Values estimated by a neural network for real and hypothetical materials.

When glassy HfO2-SrO-B2O3 (molar ratio 53.8:36.3:9.9) is calculated with ML-r2SCAN with HSE06's shift (remark: a learned potential made the glass; this method failed a lab check), the estimated Tauc-plot optical bandgap is 5.63 eV.
We ran ML-HSE06 on Na2Ba4O5(001) surface (P-1) (from the bulk band edges) and found that its ionization potential is 3.47 eV.
We ran ML-r2SCAN on Y8Rh4B (Fd-3m) and found that its average linear thermal expansion coefficient at 300 K is 9.7 ppm/K.
We ran ML-r2SCAN+rVV10 on amorphous Si73Cu27 oxynitride with 56% N (remark: a learned potential made the glass) and found that its Young's modulus is 148 GPa.
When MgO (100) deposited on VNi3 (001), fit 2 is calculated with ML-r2SCAN+rVV10 (remark: this method failed a lab check), the work of separation per unit area is 1.67 J m⁻².
When BL TaFeTe4 is calculated with ML-r2SCAN+rVV10 (remark: this method failed a lab check), the separation energy per unit area is 0.360 J m⁻².
We ran ML-r2SCAN with HSE06's shift on glassy SiO2-P2O5 (molar ratio 78.8:21.2) (remark: a learned potential made the glass; this method failed a lab check) and found that its estimated Tauc-plot optical bandgap is 7.72 eV.
We ran ML-r2SCAN on ZrTaRh6 (P-6m2) and found that its formation energy is -0.70 eV atom⁻¹.
When a Si0.46875Ge0.53125/Zn0.6875Cd0.3125S0.8125Se0.1875 heterostructure on GaAs(001) is calculated with ML-HSE06 + SOC (remark: this method failed a lab check), the conduction-band edge of Zn0.6875Cd0.3125S0.8125Se0.1875 above that of Si0.46875Ge0.53125 is -0.02 eV.
We ran ML-r2SCAN on a pair of Pd_Ti and Ti_Pd antisite defects in Ti3Pd (Cmcm) (charge: 0) and found that its E_f (close antisite pair) is 0.77 eV.
We ran ML-r2SCAN+rVV10 on RbAl3O8 (C2/m) and found that its shear modulus is 32.5 GPa.
When monoclinic MoO2 (10-1) deposited on NiB (111) is calculated with ML-r2SCAN+rVV10 (remark: this method failed a lab check), the work of separation per unit area is 1.70 J m⁻².